# Output of a DFT surrogate for known or invented materials

ML-r²SCAN+rVV10 gives Ta(110)/FeB-structured TiSi(001) (remark: this method failed a lab check) a work of separation (WoS) of 4.01 J/m2. ML-r²SCAN+rVV10 gives Pd(001)/Al-terminated γ-LiAlO2-structured LiAlO$_{2}$(101) (remark: this method failed a lab check) a work of separation (WoS) of 1.48 J/m2. ML-r²SCAN+rVV10 predicts that CuPd(110)/scheelite-structured CaMoO$_{4}$(001) (remark: this method failed a lab check) has a work of separation (WoS) of 0.74 J/m2. ML-r²SCAN+rVV10 gives Li(110)/N-terminated TaN(11$\bar{2}$1) (ε-TaN type) (remark: this method failed a lab check) a work of separation (WoS) of 2.40 J/m2.